| Compound | Symmetry | Case | Theory | Remark | Result |
|---|---|---|---|---|---|
| orthorhombic strontium tin oxide (SrSnO<sub>3</sub>) | No. 62 | Vac<sub>O</sub><sup>0</sup>, O-rich | ML-r2SCAN | - | energy of formation 4.70 eV |
| As dissolved in Ti at 600 K | - | - | ML-r2SCAN | - | Gibbs energy of GB segregation -0.46 eV |
| tetragonal In<sub>2</sub>Zn<sub>5</sub>Te<sub>8</sub> | No. 119 | (100) face | ML-r2SCAN+rVV10 | - | IP 5.39 eV |
| Yb2ThNi6Ir3 | R-3m | (11-23) surface | ML-LDA | - | WF 4.17 eV |
| AgTaO<sub>3</sub>/La<sub>0.5</sub>Y<sub>0.5</sub>ScO<sub>3</sub> interface grown on AgTaO<sub>3</sub>(001) | - | - | an ML model of a dielectric-dependent hybrid + SOC | this method failed a lab check | barrier height for electrons going from AgTaO<sub>3</sub> to La<sub>0.5</sub>Y<sub>0.5</sub>ScO<sub>3</sub> 2.47 eV |
| cubic Pa<sub>3</sub>P<sub>4</sub> | No. 220 | - | ML-r2SCAN | - | elastic shear modulus 67 GPa |
| cubic molybdenum (Mo) | No. 229 | dilute Se dopant | ML-r2SCAN | - | heat of solution with respect to the pure elemental solute 1.50 eV |
| tetragonal Sn<sub>2</sub>AlTi<sub>5</sub> | No. 140 | - | ML-r2SCAN | - | bulk elastic modulus 115 GPa |
| cubic CuCo<sub>3</sub>Y<sub>9</sub>Sr<sub>2</sub> | No. 216 | - | ML-r2SCAN | - | bulk elastic modulus 42.9 GPa |
| cubic HoTe(100)/cubic FeSi(100) | - | - | ML-r2SCAN+rVV10 | this method failed a lab check | work of separation 2.17 J m⁻² |
| hexagonal YAs<sub>2</sub> | No. 191 | - | ML-r2SCAN | - | ρ(300 K) 34.0 micro-ohm cm |
| orthorhombic monocalcium gallate (CaGa<sub>2</sub>O<sub>4</sub>) | No. 62 | - | ML-r2SCAN | - | α<sub>V</sub>/3 at room temperature 9.4 ppm/°C |
| rhombohedral CsSb<sub>2</sub> | No. 166 | - | ML-HSE06 | - | predicted band gap 0.64 eV |
| Ca<sub>0.69</sub>Y<sub>0.31</sub>O<sub>1.155</sub> glass | - | - | ML-r2SCAN+rVV10 | a learned potential made the glass | modulus of elasticity 79 GPa |
| Ge<sub>13</sub>Se<sub>9</sub>Si<sub>78</sub> glass | - | - | ML-r2SCAN+rVV10 | a learned potential made the glass | formation energy E<sub>f</sub> 0.13 eV per atom |
| hexagonal NC<sub>7</sub> | No. 194 | - | ML-r2SCAN+D4 | - | bulk elastic modulus 150 GPa |
| monoclinic Cd<sub>4</sub>V<sub>2</sub>AcIO<sub>14</sub> | No. 5 | - | ML-r2SCAN+rVV10 | - | average electron effective mass 0.81 m0 |
| monoclinic Ca<sub>2</sub>GeAs<sub>2</sub> | No. 14 | - | ML-r2SCAN+rVV10 | - | m<sub>h</sub>* 0.66 m0 |
| hexagonal Sn<sub>21</sub>Al<sub>9</sub>Mg<sub>35</sub>P | No. 193 | - | ML-r2SCAN | - | ΔE<sub>f</sub> -0.15 eV per atom |
| orthorhombic Nb<sub>2</sub>PS<sub>10</sub> | No. 18 | Se<sub>S</sub>, in the growth that favours it most | ML-r2SCAN+rVV10 with HSE06 band edges | further charges may be stable | defect formation energy at mid-gap 0.07 eV |
| orthorhombic NaAl<sub>2</sub>S<sub>4</sub> | No. 74 | at 300 K | ML-r2SCAN | - | lattice thermal conductivity κ<sub>l</sub> in the absence of isotopic disorder 3.7 W/m-K |
| monoclinic ScK<sub>3</sub>Ge<sub>2</sub>O<sub>7</sub> | No. 15 | (010) face, from the bulk band edges | ML-HSE06 | - | IP 5.26 eV |
| Si<sub>0.64</sub>Bi<sub>0.36</sub>O<sub>1.82</sub> glass | - | - | ML-r2SCAN with HSE06's shift | a learned potential made the glass; this method failed a lab check | predicted Tauc band gap 4.39 eV |
| monoclinic NpScSr<sub>2</sub>O<sub>6</sub> | No. 14 | - | ML-r2SCAN | - | ΔE<sub>f</sub> -3.49 eV per atom |